# Properties predicted by machine learning

Task: estimate the ML-r²SCAN+U result for rubidium hexafluorostannate in P-62m.
Answer: Debye temperature θD 222 K

Q: What does ML-r²SCAN give for intermetallic TaW4Pd3 in Pmmm?
A: The Debye temperature θD is 346 K.

Q: What does ML-r²SCAN give for PdCuI6 (palladium copper iodide) in P-31m?
A: The Debye temperature θD is 130 K.

Q: What does ML-r²SCAN+U give for YCo3O6 (yttrium cobalt oxide) in C2/m?
A: The Debye temperature θD is 625 K.